Estimates, from a fitted model

For each compound: ML-estimated fundamental band gap [electronvolts]; ML-estimated formation enthalpy [eV/atom]
K1.92Rb0.08Se: 2.0 -1.34
In0.001TeSn0.999: 0.22 -0.31
In3.4Fe0.6Bi2O9: 2.5 -1.62
CeInS3: 1.2 -1.59
BiI0.47Br0.53: 0.15 -0.42
Rb3Ta3B2O10.8S1.2: 3.4 -2.67
SrLi2Si2O6: 7.3 -3.07
K3LiNb2Se12: 1.6 -0.86
ZnSe0.49S0.51 [P3221, No. 154]: 3.0 -0.96
Sr3Ag2Si2Se8: 2.4 -1.23
Cd4P2I2.3H0.7: 2.1 -0.38
Mg(GeO3)2 [P42/mnm, No. 136]: 4.9 -2.13
Zr0.94V0.06TeO: 0.9 -2.32
KAg5Te3: 0.60 -0.33
SbSe0.7Te0.3I: 1.4 -0.24
MgAg2Sn0.25Ge0.75S4: 2.5 -0.65